Estimates, from a fitted model

# ML-estimated refractive index n; ML-estimated modulus of rigidity [GPa]; ML-estimated melting temperature T_m [kelvins]
K₂Ta₂Ti₂Al₂O₁₃ | 1.98 64 1700
Br2H8SO4 | 1.60 7.4 410
Ca0.35Sr0.33Mn0.3136Au0.0064F2 | 1.44 31.8 1300
F₂ | 1.41 3.52 78
NaLi₂Cd₄SbO₈ | 2.01 46.8 1500
Rb₂Tb₂Ge₃O₁₀ | 1.74 38.4 1600
IrC₃O₃ | 1.89 11.3 760
P4bm SrLaCuBO₅ | 2.07 61 1800